an ML model of a dielectric-dependent hybrid with spin–orbit coupling predicts that AgNbO3/Y0.5Bi0.5ScO3 on SrTiO3(001) (remark: this method failed a lab check) has an electron barrier from the first layer into the second of 2.13 eV.
ML-DFT-r2SCAN predicts that the (101) tetragonal HfScSi surface in #129 has an adsorption energy of H by r2SCAN of -1.30 eV.
ML-r²SCAN+rVV10 with HSE06 band edges gives cubic ZrN(100) on an orthorhombic Zn2SnO4(101) [spinel (111)] substrate (remark: this method failed a lab check) an electron barrier of -0.37 eV.
ML-DFT-HSE06 predicts that monoclinic H9NO2Si5 in #14 has an estimated band gap of 5.23 eV.
ML-r²SCAN+rVV10 predicts that the (11-20) surface of BaSr2As in R3m has a surface energy of 0.43 J/m².
ML-r²SCAN with HSE06 band edges predicts that Co_{Mg} in trigonal Al2C2Mg in #164 (growth conditions giving the lowest defect formation energy) (remark: further charges may be stable) has a formation energy with Fermi level in mid gap of 2.11 eV.
ML-r²SCAN+rVV10 gives Fe(110)/YSi(010) (remark: this method failed a lab check) a work of separation of 2.71 J/m².
an ML model of the study of adsorption in HSE06 (starting from r²SCAN's structures) predicts that the (10-10) surface of CuP2O6 in P321 has an adsorption energy of O by HSE06 of 3.81 eV.
an ML model of the study of adsorption in HSE06 (starting from r²SCAN's structures) predicts that the (111) ζ-Fe2N-type ditungsten carbide surface has an adsorption energy of H by HSE06 of -1.14 eV.
ML-DFT-HSE06 gives the (103) tetragonal Br2Fe3O4Sr2 surface in #139 (from the bulk band edges) an ionization energy of 4.64 eV.
ML-DFT-HSE06 predicts that Ti_{Nb} in trigonal BaNbO6Sb in #163 (remark: further charges may be stable) has a transition level above valence band (0/-1) of 1.25 eV.
ML-r²SCANh gives trigonal K3O9PaTa2 in #164 (remark: without LO-TO splitting) a highest zone-center phonon of 895 cm⁻¹.
ML-DFT-r2SCAN predicts that the (100) tetragonal PTO surface in #87 has an ionization energy of 5.53 eV.
ML-HSE06 with spin–orbit coupling predicts that an Al0.625Ga0.375As0.125P0.875/Ge heterostructure, (001) orientation, at the in-plane lattice constant of InP (remark: this method failed a lab check) has a hole barrier from the first layer into the second of -1.04 eV.
ML-RPBE predicts that the (120) surface of Lu2HgSiO6 in P-1 has an adsorption energy of H by RPBE of -0.31 eV.
ML-r²SCAN+rVV10 predicts that cubic Ba4Sn7Tl6 in #229 has a bulk modulus of 38.6 GPa.
ML-DFT-r2SCAN predicts that tetragonal HgO2Rb2 in #139 has a shear modulus of 11.4 GPa.
ML-r²SCAN+rVV10 with HSE06 band edges predicts that Ti(0001) on ZrO2-ended BaZrO3(001) (cubic perovskite structure) has an electron barrier of 0.57 eV.
ML-DFT-r2SCAN predicts that neutral V_{Ba} in rhombohedral Ba4Bi3O12Sn in #148 (in the barium-rich limit) has a formation energy of 6.86 eV.
ML-r²SCAN+rVV10 gives Be4Si6TeSe6 in P63/mmc an estimated band gap of 0.84 eV.
ML-DFT-r2SCAN predicts that the (11-22) surface of Nd5B3O in P63/mcm has a work function of 2.67 eV.
ML-r²SCAN+rVV10 predicts that non-crystalline C-B-Zr-N (31 at.% B, 20 at.% Zr and 11 at.% N, balance C, ρ = 2.899 g/cm³) (remark: a learned potential made the glass) has a Young's modulus of 351 GPa.
ML-DFT-r2SCAN gives trigonal CsSm2Te3 in #164 a bulk modulus of 35.6 GPa.
ML-DFT-r2SCAN gives monoclinic La2O5Ti in #15 an electronic permittivity of 4.05.
ML-r²SCAN with hybrid band edges predicts that the amorphous Si0.7Zr0.3O1.45N0.36/Ge interface (remark: a learned potential made the glass; this method failed a lab check) has an electron barrier of 2.97 eV.
ML-r²SCAN, quasi-harmonic to first order gives monoclinic N5Sc3Ti3 in #8 a mean linear thermal expansion at 300 K by r2SCAN of 6.7 10⁻⁶/K.
ML-DFT-r2SCAN gives the (101) orthorhombic SnZn2Zr2 surface in #71 a work function of 4.15 eV.
ML-r²SCAN+rVV10 and HSE06 predicts that rhombohedral P2Pd2S10Zn in #161 has a static dielectric constant of 8.5.
ML-r²SCAN+rVV10 gives the (311) cubic LiPbPt surface in #216 a work function of 3.85 eV.
ML-DFT-HSE06 predicts that Zr2Ni3CuGa2 in P3m1 has an estimated band gap of 0.00 eV.
ML-DFT-r2SCAN predicts that orthorhombic Cu2O4Ti in #74 has an estimated band gap of 0.31 eV.
ML-DFT-HSE06 gives La_{Sr} in orthorhombic strontium bismuth tantalate in #36 (remark: further charges may be stable) a transition level above valence band (+1/0) of 3.87 eV.